Surrogate-model predictions

compound, functional, remark, work of separation [J/m^2]
TiAl(101) on Ru-ended RuSi(111) (caesium chloride structure), estimated r²SCAN+rVV10, "this method has passed no lab check, and failed one on pairs that react", 4